{"compound": "In6AgO12", "space_group": "R-3", "method": "ML-r2SCAN and HSE06", "ion-clamped dielectric constant": 5.97}
{"compound": "C9H13NO5", "space_group": "P-1", "method": "ML-r2SCAN", "high-frequency dielectric constant ε∞ (r2SCAN)": 2.62}
{"compound": "Ba6RhP2Cl3", "space_group": "C2/m", "method": "ML-r2SCAN and r2SCAN+rVV10", "ion-clamped dielectric constant": 6.07}
{"compound": "NaAl(CO3)(OH)2", "space_group": "Cmcm", "method": "ML-r2SCAN", "ion-clamped dielectric constant": 2.34}